| Formula | Symmetry | Case | Theory | Remark | Result |
|---|---|---|---|---|---|
| amorphous Hf0.6Sm0.4O1.1N0.47 on InAs | - | - | ML-r²SCAN with hybrid band edges | a learned potential made the glass; this method failed a lab check; 4f levels left out | electron barrier from the semiconductor into the insulator 2.74 eV |
| Rh(110) contact to HfS₂ monolayer | - | - | ML-r²SCAN+rVV10 with HSE06 band edges | this method failed a lab check | Schottky barrier height for electrons 0.57 eV |
| junction between β-Ga₂O₃ and β-AlGa₀.₇₅In₀.₂₅O₃, strained to β-Al₀.₅Ga₁.₅O₃ (010) | - | - | an ML model of a dielectric-dependent hybrid with spin–orbit coupling | this method failed a lab check | electron barrier from the first layer into the second layer 0.61 eV |
| BaAl₂Mo₃Se₂O₁₆ | C2 | - | ML-DFT-r2SCAN | without LO-TO splitting | highest phonon wavenumber at q = 0 (without LO–TO splitting) 992 1/cm |
| ZrB₂/Ge(111) stack | - | - | ML-r²SCAN with HSE06 band edges | this method failed a lab check | Schottky barrier height for electrons 0.55 eV |
| SrMnH₉ | P6₃/mmc | - | ML-DFT-r2SCAN | - | effective mass of a hole (m*h) 1.50 m_e |
| Sr₃CaHg₄F₁₆(2 1 1) slab | I4₁/a | - | ML-DFT-r2SCAN | - | ionization potential 7.50 eV |
| LiRaN | P2₁3 | - | ML-DFT-HSE06 | - | clamped-ion dielectric permittivity ε(∞) 6.76 |
| Sc(ClN₄)₂(NH)·H₂N | P2₁/c | - | ML-r²SCAN+rVV10 | - | me* 10.8 m_e |
| SrCaSi₂O₆(1 0 1) slab | Cmcm | - | ML-DFT-r2SCAN | - | ionization potential 6.11 eV |
| CaAl₅ | P6₃/mmc | - | ML-DFT-r2SCAN | - | predicted bandgap energy 0.00 eV |
| Si₂₉.₂Al₇.₁Y₅.₄O₂₀.₄N₃₇.₉ glass | - | - | ML-r²SCAN+rVV10 | a learned potential made the glass | Young's modulus of elasticity 179 GPa |
| amorphous Zn74Ga16In10 oxide | - | - | ML-r²SCAN+rVV10 | a learned potential made the glass | Young's modulus of elasticity 94 GPa |
| Y3Rh2Pd | P4/mmm | - | ML-DFT-r2SCAN | - | shear modulus 32.8 GPa |
| Bi₈MoW₃O₂₄(0 1 2) slab | Pm | - | ML-DFT-r2SCAN | - | E_surf 0.57 J m⁻² |
| GeCa₂ | R-3m | - | ML-r²SCAN+D4 | - | heat of formation -0.66 eV atom⁻¹ |
| I4/mmm Gd2BiO2(101) on P-3m1 CaI2(0001) | - | - | ML-r²SCAN+rVV10 with HSE06 band edges | this method failed a lab check; 4f levels left out | Schottky barrier height for electrons 0.45 eV |
| Y₅Ti₅Pt₆Rh₂(1 1 1) slab | Pbam | - | ML-DFT-r2SCAN | - | workfunction 3.36 eV |
| Zn₂SiSnTe₆As₈ | I-4 | - | ML-DFT-HSE06 | - | clamped-ion dielectric permittivity ε(∞) 11.5 |
| Ti-Si-Nb-O glass (cation ratio Ti:Si:Nb = 61:31:8) | - | - | ML-r²SCAN+rVV10 | a learned potential made the glass | formation energy per atom (E_form) -3.13 eV atom⁻¹ |
| P₂Te₃(0001) slab | P6₁22 | from the bulk band edges | ML-r²SCAN+rVV10 | - | ionization potential 4.90 eV |
| Fr₂AgF₆ | I4/mmm | - | ML-DFT-r2SCAN | - | me* 11.9 m_e |
| BaZnIrO₅ | C2/c | temperature: 300 | ML-DFT-r2SCAN | - | mean κ_lat at 300 K with no phonon–isotope scattering (r2SCAN phonon BTE) 3.8 W/m-K |
| Sr₂₄.₉Si₁₈O₄₉N₈ glass | - | - | an ML model of a learned potential | - | density 3.84 g cm⁻³ |
| Lu-doped MgO glass (20 cation % Lu) | - | - | ML-r²SCAN with HSE06's shift | a learned potential made the glass; this method failed a lab check | predicted Eg (Tauc) 4.47 eV |
| antimony-selenium-sulfur glass (23 at.% Sb, 40 at.% Se and 37 at.% S) | - | - | an ML model of a learned potential | - | density 4.16 g cm⁻³ |
| LaBiZnO₄ | P2₁/m | V(Bi) | ML-r²SCAN+rVV10 with HSE06 band edges | further charges may be stable | (+/0) donor level above the valence band 1.13 eV |
| Al0.375Ga0.625P0.8125Sb0.1875/In0.0625Al0.25Ga0.6875As on GaAs(001) | - | - | ML-HSE06 with spin–orbit coupling | this method failed a lab check | hole barrier from the first layer into the second layer -0.07 eV |
| Al₃Pd on an a-ZrO₂ substrate, with 4.5 O/nm² at the interface | - | - | ML-DFT-r2SCAN | a learned potential made the glass; this method failed a lab check | effective gate work function φm,eff 3.56 eV |
| Ru₆PbTeS | I4mm | - | ML-DFT-r2SCAN | - | shear modulus 62 GPa |
| ZnSe/Al0.5Ga0.5As0.6875P0.3125 on Si0.25Ge0.75(001) | - | - | ML-HSE06 with spin–orbit coupling | this method failed a lab check | electron barrier from the first layer into the second layer 0.19 eV |
| Sr₃Fe₄Co₆Bi₆Au₃ | P4/mmm | - | ML-r²SCAN+rVV10 | - | heat of formation -0.12 eV atom⁻¹ |